Estimates for ideal, clean interfaces

Compound; Method; Remark; Ideal work of separation [J/m2]
BiO2(100) covered by TiAl3(112); ML-predicted r²SCAN+rVV10; this method failed a lab check: work of separation; 4.2
LaRu2(111) covered by PrCd(100); ML-predicted r²SCAN+rVV10; -; 2.8
MnO2(101) covered by SrPd5(10-10); ML-predicted r²SCAN+rVV10; this method failed a lab check: work of separation; 2.5
HgF2(111) covered by InSe(0001) [P6_3/mmc]; ML-predicted r²SCAN+rVV10; -; 0.5